Within ML-r2SCAN and r2SCAN+rVV10, AsF₇Mn in P2₁2₁2 is found to have a static εr of 5.76.